K₂Rb₄O (001) surface (#139) | ML-r2SCAN | workfunction: 2.03 eV
Hf₂PdSb₃ (100) surface (#115) | ML-r2SCAN | workfunction: 4.46 eV